These calculated values have been blurred a little, so none is exact

1. bulk hexagonal BN, nearest-neighbor pair of carbon in place of one nitrogen atom and carbon in place of one nitrogen atom: approximate HSE06 neutral complex dissociation energy -0.37 eV
2. alpha-quartz SiO2, Mg_Si-S_O pair: approximate HSE06 (remark: the host may rearrange around Mg_Si(0)) defect-pair binding energy for Mg_Si(0) + S_O(0) → Mg_Si–S_O(0) 4.03 eV
3. monoclinic HfO2 (P21/c), Al on Hf's site next to S on O's site: approximate HSE06 (remark: the host may rearrange around Al_Hf–S_O(+5); Al_Hf–S_O(+5) may not be converged; the host may rearrange around S_O(+6); S_O(+6) may not be converged; a level of Al_Hf–S_O may be missing) complex binding energy, Al_Hf(-1) + S_O(+6) → Al_Hf–S_O(+5) 3.82 eV
4. 2H-WS2 (P63/mmc), nearest-neighbor pair of Re at a W site and C in place of one S atom: approximate HSE06 (remark: the donor level of Re_W is probably too deep) complex binding energy with E_F at the valence band's top 0.5 eV
5. silicon, one Te atom in place of a host Si atom adjacent to a single Sb atom replacing Si: approximate HSE06 energy lowering upon pairing, Sb_Si(+1) + Te_Si(+1) → Sb_Si–Te_Si(+2) -0.26 eV
6. wurtzite GaN, S in place of one N atom next to a Ga vacancy: approximate HSE06 (remark: S_N–v_Ga can rearrange into a lower defect) stabilization energy of the pair in S_N(+1) + v_Ga(-1) → S_N–v_Ga(0) 2.29 eV
7. zinc-blende ZnS, interstitial H next to interstitial H: approximate HSE06 binding energy associated with H_i(+1) + H_i(+1) → H_i–H_i(+2) -0.79 eV
8. fluorite CaF2, O occupying one F site and a vacancy on the F sublattice side by side: approximate HSE06 (remark: the host may rearrange around O_F–v_F(+2); the host may rearrange around O_F(+2)) binding energy (positive if they attract) (Fermi level at the host's own trapped hole's level) -1.12 eV
9. β-Si3N4, nearest-neighbor pair of titanium in place of one silicon atom and carbon at a nitrogen site: approximate HSE06 binding energy for all-neutral constituents 0.05 eV
10. monoclinic ZrO2, first-neighbour pair formed by the Nb_Zr substitutional defect and Si on the Zr sublattice: approximate HSE06 binding energy with pair and constituents neutral -0.13 eV
11. cubic Sc2O3, F_O-V_O complex: approximate HSE06 binding energy at E_F = the conduction band's bottom 0.09 eV
12. zinc-blende GaP, O on P's site next to a vacancy of P: approximate HSE06 (remark: O_P–v_P(-1) can rearrange into a lower defect; the host may rearrange around O_P–v_P(-1); O_P–v_P can rearrange into a lower defect; v_P can rearrange into a lower defect) stabilization energy of the pair in O_P(0) + v_P(-1) → O_P–v_P(-1) 1.56 eV
13. bixbyite Y2O3, one Zr atom in place of a host Y atom with substitutional Al on the Y site as its nearest neighbour: approximate HSE06 association energy for Al_Y(0) + Zr_Y(+1) → Al_Y–Zr_Y(+1) 0.26 eV
14. HfZrO4 (Pc), W_Hf substitutional defect as a nearest neighbour of the C-on-O substitution, an ordered alloy: approximate HSE06 binding energy (positive if they attract) (between neutral defects) 3.34 eV
15. α-Al2O3, carbon on the aluminum site next to gallium in place of one aluminum atom: approximate HSE06 association energy for C_Al(+2) + Ga_Al(0) → C_Al–Ga_Al(+2) -0.08 eV
16. InGaZnO4 (P2/m), Sn in place of one In atom paired with interstitial H, an ordered alloy: approximate HSE06 neutral-state association energy -0.15 eV
17. SiGe, ordered as zinc blende (the real alloy is random), nearest-neighbour pair of Sb on the Si sublattice and P occupying one Si site: approximate HSE06 (remark: P_Si(+1) can rearrange into a lower defect) binding energy (positive if they attract) (Fermi level at the conduction band's bottom) 0.03 eV
18. wurtzite ZnO, complex of substitutional Cu on the Zn sublattice and a S_O substitution: approximate HSE06 (remark: Cu_Zn–S_O can rearrange into a lower defect) energy lowering upon pairing, Cu_Zn(+1) + S_O(0) → Cu_Zn–S_O(+1) 0.61 eV
19. ZB InP, substitutional nitrogen on the phosphorus sublattice beside magnesium substituting for indium: approximate HSE06 complex binding energy, Mg_In(-1) + N_P(0) → Mg_In–N_P(-1) 0.2 eV
20. HfSiO4 (I41/amd), Si on Hf's site next to Si on Hf's site: approximate HSE06 neutral complex dissociation energy 0.87 eV
21. 3C-SiC, Al in place of one Si atom paired with a H atom at an interstitial site: approximate HSE06 reaction energy gain for Al_Si(-1) + H_i(+1) → Al_Si–H_i(0) 1.35 eV
22. cubic In2O3, W substituting for In in the first coordination shell of the C_O substitutional defect: approximate HSE06 (remark: a level of C_O–W_In may be missing) binding energy, neutral complex from neutral partners 2.39 eV
23. bulk 2H-WSe2, substitutional Mo on the W site with N at a site normally held by Se as its nearest neighbour: approximate HSE06 energy gain upon Mo_W(0) + N_Se(-1) → Mo_W–N_Se(-1) -0.09 eV
24. germanium, extra O atom between lattice sites immediately neighbouring the S-on-Ge substitution: approximate HSE06 fixed-charge binding energy (q = +2) 0.26 eV